# A fitted model's guesses for real and hypothetical materials (not calculations)

Within ML-DFT-HSE06, IrCa₂K₂O₆ (C2/m, #12) is found to have a predicted E_g of 2.25 eV.
Co₅VTiI₁₃Br (C2, #5) was studied in ML-DFT-HSE06, where its predicted E_g equals 1.99 eV.
ordered Sr₂Ge₀.₅Si₀.₅S₄ (Pmc2₁, #26) was studied in ML-DD-r2SCANH with spin-orbit coupling, where its predicted E_g equals 4.28 eV.
Within ML-DFT-HSE06, Na4HfF10 (P3m1) is found to have a predicted E_g of 4.44 eV.